Estimated by a model fitted to DFT

Formula, System, Functional, Remark, Result
monoclinic HfO2, nearest-neighbour pair of I at a site normally held by O and substitutional Ni on the Hf site, ML-predicted HSE06, shallow levels aren't counted, transition level above valence band (+6/+5) 0.06 eV
θ-Al2O3, zirconium at an aluminum site paired with interstitial hydrogen, ML-predicted HSE06, -, association energy for Zr_Al(0) + H_i(-1) → Zr_Al–H_i(-1) 0.88 eV